Surrogate-model predictions

When GeSe(100) with a PbTe(110) overlayer is calculated with ML-predicted r²SCAN+rVV10, the work of separation is 0.45 J/m². We ran ML-predicted r²SCAN+rVV10 on V2C(010) with a fcc Co(100) overlayer and found that its work of separation is 4.55 J/m².